Estimates for ideal, clean interfaces

Within ML-r²SCAN+rVV10, P4/mcc TaTe4(110) on Pbam Ca2SnO4(101) (remark: this method failed a lab check: work of separation) is found to have an ideal work of separation of 0.5 J/m².
Within ML-r²SCAN+rVV10, Fd-3m Si(111) on I41/amd ZrSiO4(100) is found to have an ideal work of separation of 1.35 J/m².
V(110)/B-terminated HfB2(0001) was studied in ML-r²SCAN+rVV10 (remark: this method has passed no lab check, and failed one on pairs that react), where its ideal work of separation equals 6.69 J/m².
a SiC(110) [F-43m]/NaBr(110) junction was studied in ML-r²SCAN+rVV10, where its ideal work of separation equals 0.85 J/m².
an Y3Ge5(001)/PdAs2(110) junction was studied in ML-r²SCAN+rVV10, where its ideal work of separation equals 1.89 J/m².
an Ar(100)/GeAsSe(001) junction was studied in ML-r²SCAN+rVV10, where its ideal work of separation equals 0.14 J/m².
Within ML-r²SCAN+rVV10, a ScAuSn(110)/ZnSe2(110) junction is found to have an ideal work of separation of 2.1 J/m².
a NbIr(100)/ScF3(100) junction was studied in ML-r²SCAN+rVV10 (remark: this method failed a lab check: work of separation), where its ideal work of separation equals 1.06 J/m².